Neural-network predictions for real and hypothetical materials (not simulated directly):

formula  space group  theory  static dielectric constant
Y2Ag2SeS3  Cm  ML-r2SCAN meta-GGA  16.6
GaTiSbO₆  P4̄2₁m, #113  ML-HSE06 hybrid DFT  28.4
SiS3  C2  ML-r²SCAN and r²SCAN+rVV10  5.66
strontium vanadium tin oxide Sr₃V₂Sn₃O₁₂  P1̄, #2  ML-r²SCAN+U and PBEsol+U  15.8
Cs3La(NbO3)6  P-1  ML-r2SCAN meta-GGA  22.3
Cu₂BaSiO₅  C2/m, #12  ML-r²SCAN+U and HSE06  9.4
Na₆Al₄O₁₀·4H₂O  P1̄, #2  ML-r2SCAN meta-GGA  6.24
lithium gallium oxide  P1̄, #2  ML-r²SCAN+U and HSE06  7.3
BaAuSF  Cmme, #67  ML-r2SCAN meta-GGA  11.1
sodium copper tantalum sulfide Na₂CuTaS₄  P4̄2m, #111  ML-HSE06 hybrid DFT  4.53
zirconium beryllium telluride ZrBeTe₃  R3̄c, #167  ML-r²SCAN+rVV10  23.3
CdGe2O5  Cmcm  ML-r2SCAN meta-GGA  13.5
Ca₂(BS₃)F  P2₁/c, #14  ML-r2SCAN meta-GGA  10.0
calcium titanium oxide  R3̄m, #166  ML-r2SCAN meta-GGA  82
AgGdS2  R-3m  ML-r²SCAN+rVV10 and HSE06  14.2
Ag₂TaO(P₂O₇)  C2/m, #12  ML-r²SCAN+U and HSE06  10.5
KBi intermetallic  P2₁/c, #14  ML-r²SCAN and r²SCAN+rVV10  12.9
magnesium zinc oxide MgZn₂O₃  P6₃mc, #186  ML-HSE06 hybrid DFT  7.3
NaLu2OsO6  P21/c  ML-PBEsol+U  18.5
ThSi7O16  P3121  ML-HSE06 hybrid DFT  5.83
ZnGa₂SiAs₄  I4̄, #82  ML-r²SCAN and r²SCAN+rVV10  13.0
α-calcium fluoride  -  ML-r2SCAN meta-GGA  7.4
lanthanum gadolinium gallium oxide La₂Gd₆Ga₆O₂₁  R3, #146  ML-r2SCAN meta-GGA  31.6
CsVP₂S₇  C2, #5  ML-r²SCAN and HSE06  9.3
columbite magnesium niobate  -  ML-r2SCAN meta-GGA  20.4
Ba₃CaY₂Sb₂O₁₂  R3, #146  ML-r2SCAN meta-GGA  20.5
CaAlNbO5  C2/c  ML-r2SCAN meta-GGA  39.4
lithium niobium sulfide Li₃NbS₄  I4₁/amd, #141  ML-r²SCAN and r²SCAN+rVV10  14.8
gadolinium tungsten oxide Gd₆WO₁₂  R3̄, #148  ML-PBEsol+U  24.5
Y2O2Se  P-3m1  ML-r2SCAN meta-GGA  13.0
sodium disilicate  Pbcn, #60  ML-r²SCANh  4.96
rubidium beryllium phosphate  Pna2₁, #33  ML-r2SCAN meta-GGA  6.31